Neural-network predictions for possibly hypothetical materials

amorphous Fe53Hf32B15 was studied in ML-DFT (r2SCAN) (remark: a learned potential made the glass), where its formation energy equals -0.06 eV atom⁻¹.

a-HfZrOx (Hf:Zr = 96:4) was studied in ML-r2SCAN+rVV10 (remark: a learned potential made the glass), where its formation energy equals -3.73 eV atom⁻¹.

a-Ta0.8Mg0.2O2.2 was studied in ML-r2SCAN+rVV10 (remark: a learned potential made the glass), where its formation energy equals -3.04 eV atom⁻¹.

amorphous silicon titanium oxynitride (Ti/(Si+Ti) = 0.44, N/(N+O) = 0.69) was studied in ML-r2SCAN+rVV10 (remark: a learned potential made the glass), where its formation energy equals -1.80 eV atom⁻¹.

Within ML-r2SCAN+rVV10, a-Ti0.45Si0.5O0.05 (ρ = 2.909 g/cm³) (remark: a learned potential made the glass) is found to have a formation energy of -0.34 eV atom⁻¹.

Within ML-r2SCAN+rVV10, a-Mg0.75In0.15W0.1O1.275 (remark: a learned potential made the glass) is found to have a formation energy of -2.61 eV atom⁻¹.

amorphous W85Al15 oxynitride with 37% N was studied in ML-r2SCAN+rVV10 (remark: a learned potential made the glass), where its formation energy equals -1.73 eV atom⁻¹.

Within ML-r2SCAN+rVV10, a-Te0.62Pb0.38O1.62 (remark: a learned potential made the glass) is found to have a formation energy of -1.17 eV atom⁻¹.

Within ML-DFT (r2SCAN), Fe0.51Ti0.25W0.14Mn0.1 metallic glass (remark: a learned potential made the glass) is found to have a formation energy of 0.15 eV atom⁻¹.

amorphous Bi64Nb22Y14 oxide was studied in ML-r2SCAN+rVV10 (remark: a learned potential made the glass), where its formation energy equals -2.10 eV atom⁻¹.

amorphous Fe70B30 oxide was studied in ML-r2SCAN+rVV10 (remark: a learned potential made the glass), where its formation energy equals -2.21 eV atom⁻¹.

Within ML-r2SCAN+rVV10, a-In0.85Ge0.08W0.07O1.65 (remark: a learned potential made the glass) is found to have a formation energy of -1.83 eV atom⁻¹.